A machine-learned model estimated all of the following values to approximate the stated functional; they are not calculations or measurements. Some random noise has been added.

This section concerns Co(0001) on corundum-type In2O3(11-20) with 12.3 N atoms per square nanometre where the two meet (remark: this method failed a lab check: a work of adhesion's change between two substrates), whose relaxed interfacial work of separation in surrogate r2SCAN+rVV10 is 0.45 J/m².
Within the surrogate r2SCAN approximation, the relaxed separation work for the Sn(100)/α-MoB-type MoB(110) stack with 5.4e14 atoms/cm² of Cl between the layers (remark: not checked against measurements) takes the value 0.3 J/m2.
Within the surrogate r2SCAN+rVV10 approximation, the relaxed separation work (lower of the values for leaving the impurity on the film or on the substrate) for a layer of Pb(111) on a substrate of V-ended V2AlC(0001) (211 MAX structure) with Zr at a coverage of 1/4 ML sandwiched between them (remark: this method has passed no lab check, and failed one on pairs that react) takes the value 2.7 J/m².
The work of separation after relaxation that surrogate r2SCAN assigns to the Mg(0001)-on-Ti-ended 211 MAX-type Ti2GaC(0001) interface carrying 3/4 ML of N (remark: not checked against measurements) is 3.67 J/m2.
With surrogate r2SCAN+rVV10, the relaxed separation energy per unit area for Ag(001) on CuAl2-type Ta2B(101) with 1.1e15 N atoms per square centimetre where the two meet (remark: this method has passed no lab check, and failed one on pairs that react) is 1.1 J/m².
Estimated relaxed work of adhesion for β-YF3-type YF3(010) coated with Nb(110), with 0.33 ML of S at the boundary (remark: this method failed a lab check: a work of adhesion's change between two substrates) (surrogate r2SCAN+rVV10): about 0.5 J/m².
Surrogate r2SCAN | a film of La(111) on anti-rutile-type Ti2N(101) with N at an areal density of 10.5 nm^-2 at the interface (remark: not checked against measurements) | work of separation | 2.9 J/m²
